Surrogate-model predictions

Formula; Space group; Case; Theory; Remark; Charge-state transition level (0/-) referenced to the VBM [eV]
monoclinic HfO2; P21/c; Zr on Hf's site next to interstitial K; ML-HSE06; shallow levels aren't counted; 5.48
beta-Ga2O3; C2/m; Zn on Ga's site next to interstitial Ni; ML-estimated HSE06; shallow levels aren't counted; 3.71